ML estimates for materials that may not exist:

crystal & method & work of adhesion W$_{adh}$ for rigid separation [J m-2] \\
\hline
monolayer MoSSe (Se side down) on Ir(111) & ML-r2SCAN+rVV10 & 1.17 \\
ML ZrS$_{2}$ contacted by TiN (100) & ML-r2SCAN+rVV10 & 1.13 \\
monolayer α-In2Se3 (octahedral In down) on Zr(0001) & ML-r2SCAN+rVV10 & 6.28 \\
monolayer BiOBr on Au(100) & ML-r2SCAN+rVV10 & 0.41 \\
ML phosphorene contacted by TaS$_{2}$ & ML-r2SCAN+rVV10 & 0.33 \\
ML BiOI contacted by graphite & ML-r2SCAN+rVV10 & 0.26 \\
ML MoS$_{2}$ contacted by TiN (100) & ML-r2SCAN+rVV10 & 0.78 \\
ML PtSe$_{2}$ contacted by Au (111) & ML-r2SCAN+rVV10 & 0.80 \\
ML GeSe contacted by NbN (100) & ML-r2SCAN+rVV10 & 1.57 \\
ML PdSe$_{2}$ contacted by Ir (110) & ML-r2SCAN+rVV10 & 3.27 \\
ML SnSe$_{2}$ contacted by Cu$_{3}$Au (111) & ML-r2SCAN+rVV10 & 1.36 \\
monolayer phosphorene on Al(111) & ML-r2SCAN+rVV10 & 0.70 \\
ML BiOBr contacted by Ir (110) & ML-r2SCAN+rVV10 & 0.76 \\
ML phosphorene contacted by TiS$_{2}$ & ML-r2SCAN+rVV10 & 0.31 \\
monolayer MoTe2 on Ag(110) & ML-r2SCAN+rVV10 & 0.80 \\
monolayer WSi2N4 on Nb2CS2 & ML-r2SCAN+rVV10 & 0.34 \\